Surrogate-model predictions for real and hypothetical materials

Calculations on amorphous Ti0.8Hf0.2O2 on InGaSb2 with ML-r2SCAN with hybrid band edges (remark: a learned potential made the glass; this method failed a lab check) yield a conduction band offset (insulator minus the semiconductor) of 1.58 eV.
Calculations on the a-Be0.9Lu0.1O0.64N0.27/4H-SiC interface with ML-r2SCAN with hybrid band edges (remark: a learned potential made the glass; this method failed a lab check) yield a conduction band offset (insulator minus the semiconductor) of 1.29 eV.
Calculations on the a-ScO0.91N0.39/SiGe interface with ML-r2SCAN with hybrid band edges (remark: a learned potential made the glass; this method failed a lab check) yield a conduction band offset (insulator minus the semiconductor) of 1.44 eV.
Calculations on the a-Tm0.7Hf0.3O1.65/GaN interface with ML-r2SCAN with hybrid band edges (remark: a learned potential made the glass; this method failed a lab check; 4f levels left out) yield a conduction band offset (insulator minus the semiconductor) of 1.59 eV.
With ML-r2SCAN with hybrid band edges, we obtain for the a-Ga0.8Sn0.2O1.6/GaN interface (remark: a learned potential made the glass; this method failed a lab check) a conduction band offset (insulator minus the semiconductor) of -0.37 eV.
Calculations on the a-Sr0.7Sc0.3O1.15/GaN interface with ML-r2SCAN with hybrid band edges (remark: a learned potential made the glass; this method failed a lab check) yield a conduction band offset (insulator minus the semiconductor) of 1.44 eV.
Calculations on the a-P0.5Si0.5O1.64N0.41/4H-SiC interface with ML-r2SCAN with hybrid band edges (remark: a learned potential made the glass; this method failed a lab check) yield a conduction band offset (insulator minus the semiconductor) of 3.65 eV.
Calculations on the a-B0.6Hf0.4O1.7/InSb interface with ML-r2SCAN with hybrid band edges (remark: a learned potential made the glass; this method failed a lab check) yield a conduction band offset (insulator minus the semiconductor) of 4.10 eV.
Calculations on the a-Ti0.6Hf0.4O2/4H-SiC interface with ML-r2SCAN with hybrid band edges (remark: a learned potential made the glass; this method failed a lab check) yield a conduction band offset (insulator minus the semiconductor) of -0.13 eV.
Calculations on the a-Al0.5Sm0.5O1.09N0.27/InGaP2 interface with ML-r2SCAN with hybrid band edges (remark: a learned potential made the glass; this method failed a lab check; 4f levels left out) yield a conduction band offset (insulator minus the semiconductor) of 1.70 eV.
With ML-r2SCAN with hybrid band edges, we obtain for amorphous Sc0.8Ta0.2O1.7 on GaAs (remark: a learned potential made the glass; this method failed a lab check) a conduction band offset (insulator minus the semiconductor) of 1.85 eV.
With ML-r2SCAN with hybrid band edges, we obtain for the a-Si0.8La0.2O1.16N0.5/Ge interface (remark: a learned potential made the glass; this method failed a lab check) a conduction band offset (insulator minus the semiconductor) of 3.35 eV.
With ML-r2SCAN with hybrid band edges, we obtain for the a-YO0.91N0.39/monolayer WS2 interface (remark: a learned potential made the glass; this method failed a lab check) a conduction band offset (insulator minus the semiconductor) of 2.34 eV.
Calculations on the a-LuNbO4/GaN interface with ML-r2SCAN with hybrid band edges (remark: a learned potential made the glass; this method failed a lab check) yield a conduction band offset (insulator minus the semiconductor) of 1.07 eV.
With ML-r2SCAN with hybrid band edges, we obtain for the a-Al2Zn2O5/Si interface (remark: a learned potential made the glass; this method failed a lab check) a conduction band offset (insulator minus the semiconductor) of 0.26 eV.
With ML-r2SCAN with hybrid band edges, we obtain for the a-Ti0.8P0.2O2.1/GaN interface (remark: a learned potential made the glass; this method failed a lab check) a conduction band offset (insulator minus the semiconductor) of 1.01 eV.